Machine-learned estimates follow: all values approximate what the named method would give, and none is a calculation or measurement. Some random noise has been added.

ML-estimated HSE06 predicts the defect binding energy (pair and separate parts all uncharged, positive means bound) for monolayer WS2 with P occupying one S site sitting right next to one Mn atom adsorbed on the sheet to be 2.5 eV.
ML-estimated r2SCAN predicts the minimum segregation energy (interface minus semiconductor interior, at the most favourable site) for an interface between PtSn4 and Si(110) containing Hf at an interstitial site (remark: an idealized interface) to be about -1.86 eV.
Note on Si containing interstitial Pd attached to a single Al3V defect: capture energy (drop in energy on adding one neutral interstitial to the neutral cluster) with ML-estimated HSE06 is about 2.65 eV.
Here the neutral binding energy (referenced to the two isolated neutral defects, positive if pairing is favoured) for a complex of substitutional Ta and the Zr-on-Si substitution at nearest-neighbour separation in silicon is given by ML-estimated HSE06 as 2.8 eV.
The short answer is that the ML-estimated HSE06 binding energy (energy released when two neutral defects form a neutral pair) for interstitial Li captured by the V_Ga defect in In0.5Ga0.5As, with In and Ga in alternate (001) planes (the real alloy is mostly random) is 2.07 eV.
The entry for a single Na atom replacing Zr and an empty O lattice site side by side in Hf0.5Zr0.5O2 in hafnia's polar orthorhombic form, with Hf and Zr in alternate (001) planes records the ML-estimated HSE06 neutral complex binding energy as 7.19 eV.
For a single Si vacancy next to Y occupying one Si site in SiO2 (P3221) (remark: all defects neutral), ML-estimated HSE06 gives the pairwise binding energy as about 3.0 eV.
Within the ML-estimated r2SCAN+rVV10 approximation, the relaxed work of adhesion for the Mo(110)/Pd-ended delafossite-type PdCoO2(0001) interface after the addition of 7.3 atoms of B per square nanometre (remark: this method has passed no lab check, and failed one on pairs that react) takes the value 5.6 J/m2.
